Learned estimates of DFT results for possibly hypothetical materials (not calculations):

| Formula | Space group | Case | Method | Remark | Result |
|---|---|---|---|---|---|
| As2Ba17Fe2MgO14 | I4/mmm, tetragonal | - | ML-r²SCAN | - | Re εr at 633 nm wavelength 5 |
| BaF6Th | R-3, rhombohedral | - | ML-r2SCAN+U | - | bulk modulus divided by modulus of rigidity 2.2 |
| AgIn2Y2 | C2/m, monoclinic | - | ML-r²SCAN | - | imaginary part of the dielectric constant at a wavelength of 633 nm 12 |
| potassium tetrachlorostannate(II) (K2SnCl4) | Cc, monoclinic | - | ML-r2SCAN+rVV10 | - | magnetic moment 0.00 μB/atom |
| InSc3O6 | P-1 | - | ML-r²SCAN | - | polaron binding energy for electrons 153 meV |
| Pa3Zr4 | P63/m, hexagonal | - | ML-r²SCAN | - | ε2^inter(2 eV) 30 |
| interface between NbNi3 and c-BN(110) | - | - | ML-r2SCAN with HSE06 band edges | this method failed a lab check | p-type Schottky barrier height 2.7 eV |
| Hf9La4N18Sc2 | Pbcm, orthorhombic | - | ML-r²SCAN | - | hole polaron binding energy 89 meV |
| YNbSbP3Ir5 | Pc | - | ML-r²SCAN | - | electrical resistivity times electron MFP 32 ×10⁻¹⁶ Ω m² |
| KLuO2 | R-3m, rhombohedral | - | ML-r²SCAN | - | Debye temperature from the mean phonon frequency 504 K |
| Zn2SnO4(100) (Imma) [spinel (110)]/Pb2ZrTiO6(110) (I4mm) [perovskite (100)] heterojunction | - | - | ML-r2SCAN+rVV10 with HSE06 band edges | - | conduction band step from the substrate to the film -1.2 eV |
| Cl6PuY | C2, monoclinic | - | ML-r2SCAN+rVV10 shifted to the HSE06 gap | - | direct optical absorption onset E_onset at 10 μm⁻¹ 6.3 eV |
| interface between Sc3RuC4 and GaAs(100) | - | - | ML-r2SCAN with HSE06 band edges | this method failed a lab check | p-type Schottky barrier height 0.9 eV |
| Gd2IrTe | Cmcm | - | ML-r2SCAN+rVV10 | - | largest local moment 7 μ_B |
| yttrium disulfide (YS2) | P21/c, monoclinic | at a temperature of 300 K | ML-r²SCAN | - | lattice part of the thermal conductivity along c 3.1 W/m·K |
| Au3Ca2Zn | Fmmm, orthorhombic | - | ML-r²SCAN | - | ε2^inter(0.75 eV) 18 |
| La3Pd5Co | Imma | - | ML-r²SCAN | - | speed of sound (transverse waves) 1.7 km s⁻¹ |
| Sc4MnNi | F-43m | - | ML-r²SCAN | - | luminous transmittance of a 10 nm thick film 24 % |
| AlPd4Tl5 | P4/mmm, tetragonal | - | ML-r²SCAN | - | minimum Drude plasma frequency over polarization directions 4.6 eV |
| MgPdSn2Sr | I-4m2, tetragonal | - | ML-r²SCAN | - | ε2^inter(1.25 eV) 12 |
| PdH14C10O4 | P-1 | - | ML-r2SCAN+rVV10 | - | electron density-of-states effective mass 9 m_0 |
| Hf2N2Se | P63/mmc | Si on N's site, in the growth that favours it most | ML-r2SCAN with HSE06 band edges | further charges may be stable | formation energy in the 0 charge state with the Fermi level at the valence band maximum 5.3 eV |
| Ag4Co3NiZr16 | Fmm2, orthorhombic | - | ML-r²SCAN | - | ΔHf (incl. SOC) -0.1 eV atom⁻¹ |
| silver(I) selenate (Ag2SeO4) | Pbcn, orthorhombic | point defect v_O^{×} | ML-r2SCAN+rVV10 | - | net magnetic moment of the vacancy supercell relative to the pristine supercell 0.00 μ_B |